Estimates, from a fitted model

Columns: ML-estimated Vickers hardness [GPa]; ML-estimated Debye temperature [kelvin]; ML-estimated maximum zone-centre phonon frequency [cm^-1]; ML-estimated formation enthalpy [eV/atom]
NbMo2Ir8W: 8.0 403 236 -0.40
Co0.96Fe0.015Ni0.029SbS0.7968Se0.1992: 8.9 381 367 -0.41
Mn0.98Fe0.02TiO3: 6.3 554 676 -2.83
V2.29Cr0.3Ti0.1025Ta0.3075O5: 12.5 552 786 -2.67
Ti4InO3: 5.3 462 530 -2.18
Ga7Ru3: 5.8 414 292 -0.40
SrTbCoS3: 3.07 289 332 -1.84
Nd1.7Gd0.3SO2: 5.5 366 459 -3.57
Nb3NiSe6: 4.88 263 299 -0.91
NaAlMn2S6: 2.92 310 474 -1.01
CeZn0.5P0.5: 3.61 241 231 -1.00
Li3Ag3As2: 2.08 251 345 -0.38
CrPd4: 1.88 295 212 -0.10
PrZrNb: 1.90 188 198 -0.04
Fe2Mg3: 3.55 392 334 0.03
Fe0.52Ni3.48: 1.54 459 303 -0.08